These calculated values have been blurred a little, so none is exact.

The table lists the approximate r2SCAN lowest energy found relative to the nearest pair (charge -1, 3.65 Å apart) for Mg on Ga's site next to S on O's site in beta-Ga2O3 (C2/m) as 0.01 eV.
Result for fluorine on the oxygen site paired with silicon on the germanium site (FO–SiGe) in rutile GeO$_{2}$ (P4$_{2}$/mnm), approximate r2SCAN level, lowest energy found relative to the nearest pair (charge +1, 4.41 Å apart): about 0.34 eV.
Result for F on O's site next to Sr on Hf's site in HfZrO4 (Pc, an ordered alloy), approximate r2SCAN level, lowest energy found relative to the nearest pair (charge -1, 4.81 Å apart): 0.49 eV.
The lowest energy found relative to the nearest pair (charge +1, 4.52 Å apart) obtained with approximate r2SCAN for B on Si's site next to Te on Si's site in diamond cubic Si (Fd-3m) is about 0.6 eV.
Applied to magnesium on the hafnium site paired with nitrogen on the oxygen site (MgHf–NO) in monoclinic HfO$_{2}$ (P2$_{1}$/c), approximate r2SCAN gives the lowest energy found relative to the nearest pair (charge -3, 4.45 Å apart) as about -0.5 eV.
For the lowest energy found relative to the nearest pair (charge -2, 3.61 Å apart) of Be on B's site next to Mg on B's site in BN (F-43m), approximate r2SCAN yields -0.3 eV.
For boron on the silicon site paired with fluorine on the oxygen site (BSi–FO) in alpha-quartz O$_{2}$Si, approximate r2SCAN gives the lowest energy found relative to the nearest pair (charge 0, 3.53 Å apart) as 2.23 eV.
Within approximate r2SCAN, the lowest energy found relative to the nearest pair (charge -2, 4.21 Å apart) for aluminum on the zirconium site paired with nitrogen on the oxygen site (AlZr–NO) in ordered Hf$_{0.5}$Zr$_{0.5}$O$_{2}$ (Pc, an ordered alloy) comes to about -0.27 eV.
According to approximate r2SCAN, the lowest energy found relative to the nearest pair (charge +1, 4.4 Å apart) for phosphorus on the carbon site paired with titanium on the silicon site (PC–TiSi) in 4H-CSi equals 0.43 eV.
